Machine-learning estimates, not calculations

- C-type yttrium oxide, Zr_Y-Nb_Y pair: surrogate HSE06 hybrid DFT association energy for Nb_Y^+2 + Zr_Y^+1 ⇌ (Nb_Y-Zr_Y)^+3 (positive = bound) -0.26 eV
- Si2N2O (disilicon dinitride oxide) in Cmc21, Mg_Si-Cl_O pair: ML-estimated HSE06 hybrid DFT (remark: shallow levels aren't counted) (-1/-3) defect level above the top of the valence band 5.94 eV
- beta-Ga2O3 in C2/m, Fe on Ga's site next to interstitial Be: ML-estimated HSE06 hybrid DFT association energy for Fe_Ga^0 + Be_i^+2 ⇌ (Fe_Ga-Be_i)^+2 (positive = bound) 0.01 eV
- monoclinic hafnium oxide in P21/c, C_O-Be_Hf pair: ML-estimated HSE06 hybrid DFT association energy for Be_Hf^-2 + C_O^+2 ⇌ (Be_Hf-C_O)^0 (positive = bound) 3.34 eV
- GaAs (gallium arsenide) in F-43m, interstitial Hf diffusion, zinc-blende, +3 charge state: surrogate r2SCAN meta-GGA migration barrier 1.91 eV
- CuAu-I ordered GaInAs2, Va_Ga-Cd_In pair, alloy in an ordered configuration: ML-estimated HSE06 hybrid DFT (remark: shallow levels aren't counted) (0/-1) defect level above the top of the valence band 0.08 eV
- bixbyite indium oxide, P_In-C_O pair: ML-predicted HSE06 hybrid DFT association energy for Fermi level at the host's own trapped hole's level (positive = bound) -1.54 eV
- rutile germanium dioxide in P42/mnm, Ti_Ge-N_O pair: estimated HSE06 hybrid DFT association energy for neutral defects (positive = bound) -0.22 eV